ML estimates.

monoclinic W₂BiTlO₈ (C2/c), Va_O migration, ion charge: -2, path: the easiest by ML-HSE06 on a learned potential's paths -> migration barrier 0.82 eV
monoclinic SnSr₂Se₄ (P2₁/c), temperature: 300 by ML-r²SCAN+rVV10 -> mean lattice thermal conductivity with one isotope of each element at 300 K by the Boltzmann equation in r2SCAN 0.54 W/(m K)
a-SnO₂-In₂O₃-Ga₂O₃ (molar ratio 65.8:24.8:9.4) by ML-r²SCAN+rVV10 (remark: a learned potential made the glass) -> Young's modulus 120 GPa
ZnScInSe4 (Imma), In and Sc on each other's sites, charge: 0 by ML-r²SCAN+rVV10 -> energy to exchange two nearby atoms -0.05 eV